These calculated values have been blurred a little, so none is exact

monoclinic HfO2 (P21/c), nearest-neighbour pair of Cu at an interstitial site and Sr substituting for Hf by approximate HSE06 => energy gain upon Sr_Hf(-2) + Cu_i(+2) → Sr_Hf–Cu_i(0) 1.07 eV